Machine-learning estimates, not calculations

When C at an interstitial site with one Ti atom in place of a host Ga atom as its nearest neighbour in monoclinic Ga2O3 is calculated with surrogate HSE06, the binding energy of the +1 complex is 0.34 eV.
We ran ML-estimated HSE06 on Ba replacing a Hf atom paired with an extra, interstitial Fe atom in monoclinic HfO2 and found that its binding energy (positive if they attract) (Ba_Hf(-1) + Fe_i(+3) → Ba_Hf–Fe_i(+2)) is 1.85 eV.